# Estimates from a network trained on simulations for real and hypothetical materials (not simulated directly)

Task: estimate the ML-RPBE result for orthorhombic Ti4NbB6(1 3 0) in #65.
Answer: E_ads(C) from RPBE 0.78 eV

Q: What does ML-r²SCAN give for tetragonal Tm2Ir3Ga9(0 0 1) in #88?
A: The meta-GGA (r2SCAN) adsorption energy for *H is -0.43 eV.